## triclinic Nd3MgSnBr3F12 (P1, #1)
ML-r2SCAN results
modulus of rigidity (G): 26.3 GPa

## Ag2PtIrS4 (P-3m1), (01-12) surface
ML-r2SCAN results
surface energy γ: 0.64 J m⁻²

## orthorhombic ordered Cd0.5Mg0.5Se (Pna21, #33)
ML-r2SCAN results
total (electronic + ionic) dielectric constant: 8.0

## hexagonal LaNbSi3 (P63/mmc, #194)
ML-r2SCAN results
compression modulus: 119 GPa

## ScGaS2 (P63/mmc)
ML-r²SCAN+rVV10 results
compression modulus: 56 GPa

## Cmc21 MoP2(010) on R-3c Ga2O3(0001)
ML-r²SCAN+rVV10 with HSE06 band edges results
remark: this method failed a lab check
Schottky barrier height for electrons: 2.02 eV

## monoclinic Zn2C (Pc, #7)
ML-r2SCAN results
predicted band gap E_g: 0.00 eV

## Rh in Ta at 550 K
ML-r2SCAN results
free energy change per solute atom on segregation from the bulk to grain boundaries: -0.61 eV

## orthorhombic ThAl8B3C6 (Cmmm, #65)
ML-PBEsol results
ρ(300 K): 28.9 μΩ·cm

## orthorhombic Cu3TaTe4 (Fmm2, #42)
ML-r²SCANh results
formation energy: -0.28 eV/atom

## a-Ti0.76Te0.15Hf0.09O2
ML-r2SCAN results
remark: a learned potential made the glass
low-frequency dielectric constant: 27.5

## monoclinic CdC4O2H4Cl2 (C2/m, #12)
ML-r²SCAN+rVV10 results
remark: without LO-TO splitting
maximum zone-center phonon frequency (no LO-TO splitting): 3445 cm^-1